Estimated by a model fitted to DFT

| Crystal | Functional | Remark | Work of separation per unit area [J/m²] |
|---|---|---|---|
| P-6m2 LiPd(10-10) on I4/mcm Ba3TiS5(001) | ML-estimated r2SCAN+rVV10 | this method failed a lab check: work of separation | 1.02 |
| C2/c Ba2ZnO3(010) covered by P63/mmc V2AlC(0001) | ML-estimated r2SCAN+rVV10 | this method failed a lab check: work of separation | 1.17 |